A fitted model's guesses for real and hypothetical materials (not calculations):

Formula, Functional, Remark, Result
In0.6Ga0.4O1.5/4H-SiC heterojunction, ML-r2SCAN with hybrid band edges, a learned potential made the glass; this method failed a lab check, conduction band offset E_c(In0.6Ga0.4O1.5) − E_c(4H-SiC) -1.85 eV
Ge0.6Ga0.4O1.8/4H-SiC heterojunction, ML-r2SCAN with hybrid band edges, a learned potential made the glass; this method failed a lab check, conduction band offset E_c(Ge0.6Ga0.4O1.8) − E_c(4H-SiC) -0.40 eV
Nb0.7Ti0.3O2.35/InSb heterojunction, ML-r2SCAN with hybrid band edges, a learned potential made the glass; this method failed a lab check, conduction band offset E_c(Nb0.7Ti0.3O2.35) − E_c(InSb) 1.73 eV
B0.9Ga0.1O1.5/MoTe2 monolayer heterojunction, ML-r2SCAN with hybrid band edges, a learned potential made the glass; this method failed a lab check, conduction band offset E_c(B0.9Ga0.1O1.5) − E_c(MoTe2) 2.47 eV